Surrogate-model predictions

{"formula": "orthorhombic Nb₂C(100) on trigonal SnS₂(0001)", "xc": "ML-r2SCAN+rVV10", "remark": "this method failed a lab check: work of separation", "separation work [J/m2]": 2.93}